# Learned estimates of DFT results for known or invented materials (not first-principles results)

TiCrN₂ (P4/mmm, no. 123), pair of Ti_Cr and Cr_Ti antisite defects, charge: 0 by ML-r2SCAN -> energy cost of swapping two nearby atoms 0.03 eV
double perovskite Sr₂CdTeO₆, pair of Sr_Te and Te_Sr antisite defects, charge: 0 by ML-r2SCAN -> energy cost of swapping two nearby atoms 6.00 eV
MoFe14Co (Cmmm), Mo and Co on each other's sites, charge: 0 by ML-r2SCAN -> energy cost of swapping two nearby atoms -0.02 eV
C₆H₁₃NO₂ (P1, no. 1), pair of N_C and C_N antisite defects, charge: 0 by ML-r2SCAN -> energy cost of swapping two nearby atoms 0.18 eV
CaCu₂O₄ (I4₁/a, no. 88), pair of Ca_Cu and Cu_Ca antisite defects, charge: 0 by ML-r2SCAN -> energy cost of swapping two nearby atoms 4.20 eV
Pr2SnS5 (Pbam), Sn and S on each other's sites, charge: 0 by ML-r²SCAN+rVV10 -> energy cost of swapping two nearby atoms 3.35 eV
InGeSe₃ (P3̄1m, no. 162), pair of Ge_In and In_Ge antisite defects, charge: 0 by ML-r²SCAN+rVV10 -> energy cost of swapping two nearby atoms 1.96 eV
Ag3In3SnS8 (R-3m), In and Sn on each other's sites, charge: 0 by ML-r2SCAN -> energy cost of swapping two nearby atoms 0.14 eV
Co3ScSi8 (Pm-3m), Co and Sc on each other's sites, charge: 0 by ML-r2SCAN -> energy cost of swapping two nearby atoms 3.87 eV
C₈H₁₂O₄ (P1̄, no. 2), pair of C_H and H_C antisite defects, charge: 0 by ML-r2SCAN -> energy cost of swapping two nearby atoms 1.18 eV
Pb₃Ta₂O (Pbam, no. 55), pair of Pb_Ta and Ta_Pb antisite defects, charge: 0 by ML-r²SCAN+rVV10 -> energy cost of swapping two nearby atoms 3.07 eV
TiV₈ (C2/m, no. 12), Ti–V exchange defect, charge: 0 by ML-r2SCAN -> energy cost of swapping two nearby atoms -0.12 eV
K₂PtS₂ (Immm, no. 71), pair of Pt_S and S_Pt antisite defects, charge: 0 by ML-r²SCAN+rVV10 -> energy cost of swapping two nearby atoms 3.10 eV
Sr3O2I2 (C2/m), Sr and I on each other's sites, charge: 0 by ML-r2SCAN -> energy cost of swapping two nearby atoms 5.09 eV
BaCuCrS₃ (Cmcm, no. 63), pair of Cr_Cu and Cu_Cr antisite defects, charge: 0 by ML-r2SCAN -> energy cost of swapping two nearby atoms 1.54 eV
NbPd2 (P6/mmm), Pd and Nb on each other's sites, charge: 0 by ML-r2SCAN -> energy cost of swapping two nearby atoms 1.58 eV
Y2V3Ge4 (P21/c), Ge and V on each other's sites, charge: 0 by ML-r2SCAN -> energy cost of swapping two nearby atoms 3.28 eV
Pt5InPd (P4/mmm), In and Pt on each other's sites, charge: 0 by ML-r2SCAN -> energy cost of swapping two nearby atoms 0.90 eV
PbSm₂ZrO₇ (P2/c, no. 13), pair of Pb_Zr and Zr_Pb antisite defects, charge: 0 by ML-r2SCAN -> energy cost of swapping two nearby atoms 0.43 eV
La₄Au₇Sb₆ (C2/m, no. 12), pair of La_Au and Au_La antisite defects, charge: 0 by ML-r2SCAN -> energy cost of swapping two nearby atoms 3.17 eV
AgPt₂S₃ (P2₁2₁2₁, no. 19), pair of Ag_Pt and Pt_Ag antisite defects, charge: 0 by ML-r2SCAN -> energy cost of swapping two nearby atoms 0.86 eV
Sr₄ZrTi₃Ga₂O₁₅ (Pm, no. 6), pair of Ti_Zr and Zr_Ti antisite defects, charge: 0 by ML-r2SCAN -> energy cost of swapping two nearby atoms -0.17 eV
SrPdN (P4₂/mmc, no. 131), pair of N_Sr and Sr_N antisite defects, charge: 0 by ML-r2SCAN -> energy cost of swapping two nearby atoms 7.46 eV
PrCuGe₄Pt₂ (Pmmn, no. 59), pair of Pt_Cu and Cu_Pt antisite defects, charge: 0 by ML-r2SCAN -> energy cost of swapping two nearby atoms 0.46 eV
YTaSb₂O₇ (C222₁, no. 20), pair of Y_Sb and Sb_Y antisite defects, charge: 0 by ML-r2SCAN -> energy cost of swapping two nearby atoms 0.83 eV
HfPSe₃F (P2₁/c, no. 14), pair of F_Se and Se_F antisite defects, charge: 0 by ML-r²SCAN+rVV10 -> energy cost of swapping two nearby atoms 1.83 eV
Y₂Nb₃Si₄ (Pnma, no. 62), pair of Nb_Y and Y_Nb antisite defects, charge: 0 by ML-r2SCAN -> energy cost of swapping two nearby atoms 2.07 eV
KYMg₂S₄ (P3̄m1, no. 164), pair of Y_S and S_Y antisite defects, charge: 0 by ML-r2SCAN -> energy cost of swapping two nearby atoms 8.94 eV
Cr3Ge (Pm-3m), Cr and Ge on each other's sites, charge: 0 by ML-r2SCAN -> energy cost of swapping two nearby atoms 1.75 eV
AsIrS (P2₁3, no. 198), pair of As_Ir and Ir_As antisite defects, charge: 0 by ML-r2SCAN -> energy cost of swapping two nearby atoms 4.68 eV
Cu₂BeTiS₄ (Pmn2₁, no. 31), pair of Cu_Be and Be_Cu antisite defects, charge: 0 by ML-r2SCAN -> energy cost of swapping two nearby atoms 0.06 eV
Nb3FePt11Rh2 (R32), Nb and Pt on each other's sites, charge: 0 by ML-r2SCAN -> energy cost of swapping two nearby atoms 1.10 eV